Machine-learning estimates, not calculations

At the estimated r2SCAN+rVV10 level, Fm-3m Pb(111) on P-3m1 PtTe2(0001) shows a work of separation of 0.68 J m-2.
At the estimated r2SCAN+rVV10 level, MgSe2(100) (Pa-3) deposited on Ag2O(100) (Pn-3m) shows a work of separation of 1.62 J m-2.
At the estimated r2SCAN+rVV10 level, ZrN(100) (Fm-3m) deposited on KrF2(112) (I4/mmm) (remark: this method failed a lab check: work of separation) shows a work of separation of 5.25 J m-2.
At the estimated r2SCAN+rVV10 level, R-3m MoB2(10-14) on R-3m Y2C(10-14) shows a work of separation of 2.57 J m-2.
At the estimated r2SCAN+rVV10 level, TlI(010) (Cmcm) deposited on CaMg2Bi2(0001) (P-3m1) shows a work of separation of 0.39 J m-2.
According to estimated r2SCAN+rVV10, AuSn(10-10) (P63/mmc) deposited on Nb3Se4(11-20) (P63/m) has a work of separation of 0.7 J m-2.
At the estimated r2SCAN+rVV10 level, Mo2N(001) (I41/amd) deposited on TaIr3(100) (Pm-3m) shows a work of separation of 4.69 J m-2.
At the estimated r2SCAN+rVV10 level, Pm-3m SrZrO3(110) on F-43m BeSe(110) shows a work of separation of 1.14 J m-2.
At the estimated r2SCAN+rVV10 level, YGe(010) (Cmcm) deposited on V(110) (Im-3m) shows a work of separation of 3.57 J m-2.
According to estimated r2SCAN+rVV10, Fm-3m HoAs(100) on Pnma IrSi(011) has a work of separation of 1.81 J m-2.
At the estimated r2SCAN+rVV10 level, Al(111) on NiGe(011) (MnP structure) (remark: this method has passed no lab check, and failed one on pairs that react) shows a work of separation of 1.96 J m-2.
According to estimated r2SCAN+rVV10, Pm-3m VIr3(100) on P63/mmc Er(10-10) has a work of separation of 4.85 J m-2.
According to estimated r2SCAN+rVV10, Nb5Si3(101) (I4/mcm) deposited on V2AlC(0001) (P63/mmc) has a work of separation of 4.9 J m-2.
According to estimated r2SCAN+rVV10, Zr(0001) (P63/mmc) deposited on LaScO3(100) (Pnma) (remark: this method failed a lab check: work of separation) has a work of separation of 2.12 J m-2.
At the estimated r2SCAN+rVV10 level, Ru(10-10) (P63/mmc) deposited on La2O3(01-11) (P-3m1) (remark: this method failed a lab check: work of separation) shows a work of separation of 1.61 J m-2.
According to estimated r2SCAN+rVV10, La(0001) (P63/mmc) deposited on NaYS2(0001) (R-3m) (remark: this method failed a lab check: work of separation) has a work of separation of 0.68 J m-2.
At the estimated r2SCAN+rVV10 level, TbAs(100) (Fm-3m) deposited on Bi2S3(100) (Pnma) (remark: this method failed a lab check: work of separation) shows a work of separation of 0.52 J m-2.
According to estimated r2SCAN+rVV10, Pt2Si3(0001) (P63/mmc) deposited on Sr4P2O(001) (I4/mmm) (remark: this method failed a lab check: work of separation) has a work of separation of 1.72 J m-2.
At the estimated r2SCAN+rVV10 level, Fe(110) (Im-3m) deposited on RuIn3(101) (P42/mnm) (remark: this method failed a lab check: work of separation) shows a work of separation of 2.67 J m-2.
According to estimated r2SCAN+rVV10, P-62m TaN(10-10) on Fm-3m Ca(100) has a work of separation of 2.73 J m-2.
According to estimated r2SCAN+rVV10, Fd-3m LaRh2(100) on Fm-3m YSe(100) has a work of separation of 2.03 J m-2.
At the estimated r2SCAN+rVV10 level, LaZn(111) (Pm-3m) deposited on HfW2(111) (Fd-3m) shows a work of separation of 4.07 J m-2.
According to estimated r2SCAN+rVV10, TaO2(100) (P42/mnm) deposited on SrTe(100) (Fm-3m) (remark: this method failed a lab check: work of separation) has a work of separation of 0.87 J m-2.
According to estimated r2SCAN+rVV10, CuS(0001) (P63/mmc) deposited on NdTe(100) (Fm-3m) has a work of separation of 1.84 J m-2.
At the estimated r2SCAN+rVV10 level, LaTe(100) (Fm-3m) deposited on SiO2(001) (I-42d) (remark: this method failed a lab check: work of separation) shows a work of separation of 1.69 J m-2.
According to estimated r2SCAN+rVV10, I4/mcm Mo5Si3(110) on Fm-3m CdO(100) (remark: this method failed a lab check: work of separation) has a work of separation of 2.41 J m-2.
According to estimated r2SCAN+rVV10, Pm-3m YZn(111) on P63/mmc Pt2Si3(0001) has a work of separation of 3.16 J m-2.
At the estimated r2SCAN+rVV10 level, GeAsSe(001) (Pnna) deposited on Mg2V2O7(010) (P-1) shows a work of separation of 0.25 J m-2.
At the estimated r2SCAN+rVV10 level, B6As(01-12) (R-3m) deposited on FeAs2(001) (Pnnm) shows a work of separation of 3.31 J m-2.
According to estimated r2SCAN+rVV10, P4/mmm FePt(101) on P-3m1 Pr2O2S(0001) (remark: this method failed a lab check: work of separation) has a work of separation of 1.33 J m-2.
According to estimated r2SCAN+rVV10, AgScO2(0001) (R-3m) deposited on BaSb2O6(11-20) (P-31m) has a work of separation of 0.91 J m-2.
According to estimated r2SCAN+rVV10, Tc(0001) (P63/mmc) deposited on Mo(111) (Im-3m) has a work of separation of 4.6 J m-2.